Q: What does ML-HSE06, on the structure from r2SCAN+U give for Sr2Ca3Ni20O40 (space group F23)?
A: The clamped-ion dielectric permittivity ε(∞) is 5.99.